These calculated values have been blurred a little, so none is exact

Diffusion of interstitial B in ordered zinc-blende InGaAs₂ [P4̄m2] (q = +1) was studied in approximate DFT (r2SCAN), where its E_mig within the (0 0 1) plane equals 1.47 eV.
Within approximate hybrid DFT (HSE06), the Lu_Hf-V_O complex in monoclinic hafnium oxide (remark: at or just beyond a band edge in HSE06) is found to have a transition level ε(-3/-2) measured from the VBM of 5.77 eV.
The Al_Ge-Ga_Ge complex in tetragonal germanium dioxide was studied in approximate hybrid DFT (HSE06), where its binding energy of the complex (isolated defects minus complex) for (Al_Ge–Ga_Ge)⁻² formed from Al_Ge⁻¹ + Ga_Ge⁻¹ equals -0.5 eV.
Within approximate hybrid DFT (HSE06), the Cl_S-Nb_Mo complex in 2H-molybdenum disulfide [P6₃/mmc] is found to have a binding energy of the complex (isolated defects minus complex) for neutral defects of 1.6 eV.
Within approximate hybrid DFT (HSE06), the B_Si-F_O complex in alpha-quartz silica (remark: B_Si–F_O(-2) has rearranged away from the named sites) is found to have a transition level ε(-2/0) measured down from the CBM of 0.25 eV.
The Al_Si-Be_Si complex in 4H-silicon carbide was studied in approximate hybrid DFT (HSE06), where its binding energy of the complex (isolated defects minus complex) for neutral defects equals 0.25 eV.
Within approximate hybrid DFT (HSE06), the B_N-O_N complex in hexagonal boron nitride is found to have a binding energy of the complex (isolated defects minus complex) for E_F = E_v + E_g/2 of 1.22 eV.
Within approximate hybrid DFT (HSE06), the Hf_Zr-V_O complex in monoclinic zirconia is found to have a binding energy of the complex (isolated defects minus complex) for (Hf_Zr–V_O)⁻¹ formed from Hf_Zr⁰ + V_O⁻¹ of -0.12 eV.